Estimates, from a fitted model

For each compound: ML-estimated fundamental gap [eV]; ML-estimated low-frequency dielectric constant
C<sub>0.8</sub>Zr<sub>0.2</sub>O<sub>2</sub> | 5.9, 6.4
BaAg2Si0.3Ge0.7S4 (space group I222) | 2.2, 11
AgAs<sub>6</sub>Se<sub>17</sub>Tb<sub>5</sub> | 1.3, 24
Sn2SbS1.01Se0.99I3 | 1.6, 38
AlGaGeO4 | 4.3, 9
La1.85V0.15O2.28F0.66 | 2.6, 18
cubic Sc<sub>2</sub>ZnSe<sub>0.4</sub>S<sub>3.6</sub> (space group Fd-3m) | 2.0, 14
TaAg4Se4 | 1.7, 9